This document contains no calculations or measurements, only machine-learned estimates of what each named method would give. Some random noise has been added.

For the neutral-interstitial binding energy of the complex formed when F at an interstitial site joins the Te3V cluster in Si, surrogate HSE06 yields 2.37 eV.
Property: neutral-pair binding energy (positive when the pair is more stable than its separate neutral parts); system: a complex of the C-on-Si substitution and interstitial Ni at nearest-neighbour separation in SiGe, ordered as zinc blende (the real alloy is random); surrogate HSE06 value: 0.3 eV.
We report the surrogate HSE06 neutral binding energy (referenced to the two isolated neutral defects, positive if pairing is favoured) for a single Cr atom replacing Si adjacent to Li substituting for Si in SiGe as about 0.9 eV.
According to surrogate HSE06, the pair binding energy (neutral charge states, negative if unbound) for a pair of adjacent defects in SiGe (F-43m) comprising interstitial S and interstitial C equals 1.8 eV.
Based on surrogate HSE06, the binding energy (drop in energy from two distant neutral defects to one neutral pair) for a single vanadium atom replacing Si and an interstitial Cl atom in adjacent positions in the Si (Fd-3m) lattice is estimated at about 1.8 eV.
[surrogate HSE06] The interstitial binding energy (relative to the existing neutral cluster and a distant neutral interstitial, positive if bound) for one Ag atom in an interstitial position held at the dopant-decorated vacancy AsV in Ge (Fd-3m) is 3.6 eV.
Checked the surrogate HSE06 sequential binding energy (energy with which the preformed neutral cluster holds one further neutral interstitial) for Ag at an interstitial site trapped by a vacancy decorated with four Sn on adjacent substitutional sites in Si (Fd-3m) and got about 1.4 eV.
